Learned estimates of DFT results for materials that may not exist (not first-principles results).

We ran ML-r2SCAN with HSE06's shift on amorphous Si18Te55S27 (remark: a learned potential made the glass; this method failed a lab check) and found that its predicted Tauc gap is 0.8 eV.

When Ge2TeS [R-3m] is calculated with ML-r2SCAN+rVV10, the energy of formation is 0.0 eV/atom.

We ran ML-r2SCAN on Ti₆NbZr₅ [C2/c] and found that its bulk modulus is 100 GPa.

We ran ML-r2SCAN+rVV10 with HSE06 band edges on Fm-3m YSe(100) on Fm-3m ThO2(111) (remark: this method failed a lab check) and found that its electron barrier is 1.1 eV.